Machine-learning estimates, not calculations

Compound & Method & Remark & Work of separation [J/m²] \\
\hline
cubic HfRu(100) on tetragonal TaTe4(100) & ML-predicted r2SCAN+rVV10 & - & 2.11 \\
cubic NbC(100) on hexagonal Ta4AlC3(0001) & ML-predicted r2SCAN+rVV10 & - & 3.89 \\
cubic AuZn(100) on rhombohedral CaGa2As2(11-20) & ML-predicted r2SCAN+rVV10 & this method failed a lab check: work of separation & 1.63 \\
I4/mcm Mo5Si3(101) on Fm-3m K2S(110) & ML-predicted r2SCAN+rVV10 & this method failed a lab check: work of separation & 1.19 \\
ε-TaN-structured TaN(11−20)–Ba(110) interface & ML-predicted r2SCAN+rVV10 & this method has passed no lab check, and failed one on pairs that react & 1.99 \\
B2 PrMg(100) on δ-NbN(100) & ML-predicted r2SCAN+rVV10 & - & 2.07 \\
D03 LaMg3(100) on β′-TaRu(110) & ML-predicted r2SCAN+rVV10 & - & 2.58 \\
tetragonal Mo2B(211) on cubic Ir(111) & ML-predicted r2SCAN+rVV10 & - & 5.71 \\
Pnma Nb2C(100) on P21/c Ba2TiO4(001) & ML-predicted r2SCAN+rVV10 & this method failed a lab check: work of separation & 1.62 \\
cubic LaTe(100) on cubic FeSi(110) & ML-predicted r2SCAN+rVV10 & this method failed a lab check: work of separation & 1.97 \\
P4/mbm Ta3B2(100) on P63/mmc TiSe(10-10) & ML-predicted r2SCAN+rVV10 & - & 2.34 \\
tetragonal Ta4N5(001) on tetragonal Hf2Si(001) & ML-predicted r2SCAN+rVV10 & - & 3.97 \\
cubic CsAu(110) on cubic SrS(100) & ML-predicted r2SCAN+rVV10 & - & 0.39 \\
orthorhombic Ru5Si3(100) on orthorhombic BiTi8O7(010) & ML-predicted r2SCAN+rVV10 & - & 3.23 \\
Na2O(110)–Re(0001) interface & ML-predicted r2SCAN+rVV10 & this method failed a lab check: a work of adhesion's change between two substrates & 1.23 \\
AlB2-type ThNi2(10-11) on hexagonal PrBr3(10-10) & ML-predicted r2SCAN+rVV10 & this method failed a lab check: work of separation & 0.62 \\